orthorhombic Y3GeS2 (105) surface in #71
functional: ML-r²SCAN+rVV10
surface energy σ: 1.0 J/m^2

orthorhombic CrZr2TaN4 (110) surface in #74
functional: ML-r2SCAN
surface energy σ: 1.5 J/m^2

orthorhombic SrIrO3 (100) surface in #61
functional: ML-r2SCAN
surface energy σ: 1.1 J/m^2

cubic La3Hf3Zn3PdN2 (211) surface in #227
functional: ML-r2SCAN
surface energy σ: 1.4 J/m^2

Li4InC3 in P63/mmc, (10-11) surface
functional: ML-r2SCAN
surface energy σ: 0.6 J/m^2

orthorhombic Hf5Ga (010) surface in #65
functional: ML-r2SCAN
surface energy σ: 1.8 J/m^2

rhombohedral V4Nb3Tc (01-18) surface in #166
functional: ML-r2SCAN
surface energy σ: 2.5 J/m^2

triclinic BaSn2F6·H2O (01-1) surface in #2
functional: ML-r²SCAN+rVV10
surface energy σ: 0.3 J/m^2

hexagonal Gd2SiSe (10-11) surface in #194
functional: ML-r2SCAN
surface energy σ: 1.0 J/m^2

rhombohedral Sc3FeO6 (0001) surface in #148
functional: ML-r2SCAN
surface energy σ: 1.4 J/m^2

monoclinic MgMnP2O7 (010) surface in #5
functional: ML-r²SCAN+U
surface energy σ: 0.9 J/m^2

monoclinic Ca4ZrC4 (001) surface in #8
functional: ML-r2SCAN
surface energy σ: 0.5 J/m^2

hexagonal Ti6PtSb2 (11-21) surface in #189
functional: ML-r2SCAN
surface energy σ: 1.7 J/m^2

orthorhombic SiGe8B8As7C8 (001) surface in #52
functional: ML-r²SCAN+rVV10
surface energy σ: 0.3 J/m^2

monoclinic Ho2IrGe (10-2) surface in #11
functional: ML-r2SCAN
surface energy σ: 1.2 J/m^2

cubic Y5Ta2IrO15 (311) surface in #215
functional: ML-r²SCAN+rVV10
surface energy σ: 1.5 J/m^2